# Approximate values from a learned model for materials that may not exist (not simulated directly)

| Compound | Space group | Case | Functional | Remark | Result |
|---|---|---|---|---|---|
| amorphous Al42Si41Y17 oxynitride with 36% N | - | - | an ML model of a learned potential | - | density 3.3 g/cm³ |
| F-43m InP(110) on P-4m2 CdZnTe2(112) [zincblende (110)] | - | - | ML-r2SCAN+rVV10 with HSE06 band edges | - | valence offset (film less substrate) -0.3 eV |
| rhombohedral Zr$_3$CuN$_3$Se$_2$ | R$\bar{3}$m, No. 166 | - | ML-DFT-r2SCAN | - | shear modulus 56 GPa |
| (110) tetragonal Bi$_4$Zn$_2$SrBa surface | I4mm, No. 107 | - | ML-r2SCAN+rVV10 | - | surface energy 0.6 J/m2 |
| tetragonal CuGaSe$_2$ (110) with a tetragonal LaOF (101) overlayer | - | - | ML-r2SCAN+rVV10 with HSE06 band edges | - | valence offset (film less substrate) -2.6 eV |
| triclinic CuAlMg$_9$Ca$_{14}$B$_6$O$_{34}$ | P$\bar{1}$, No. 2 | calculated at 300 K | ML-DFT-r2SCAN | - | isotopically pure lattice thermal conductivity 3.0 W/(m K) |
| WCrTeO$_6$ in bilayer form | - | - | ML-r2SCAN+rVV10 | this method failed a lab check | work of separation 0.54 J/m² |
| orthorhombic V$_3$SiB$_{14}$Pd$_{21}$ | Fddd, No. 70 | - | ML-DFT-r2SCAN | - | plasma frequency 2.3 eV |
| largely disordered HfLu/amorphous Al$_2$O$_3$ interface | - | - | ML-DFT-r2SCAN | a learned potential made the glass | unrelaxed work of separation 4.7 J/m² |
| RbSiH | P21/m | - | ML-r2SCAN+rVV10 | without LO-TO splitting | highest zone-center phonon frequency 1921 cm-1 |
| Li10Ti9Nb6C15 | Pm | - | ML-r2SCAN+rVV10 | - | bulk modulus 104 GPa |
| monoclinic CdV$_6$Ba$_2$K$_4$O$_{20}$ | P2$_1$, No. 4 | v$_{\mathrm{Ba}}^{0}$, in the barium-rich limit | ML-DFT-r2SCAN | - | formation energy 11.1 eV |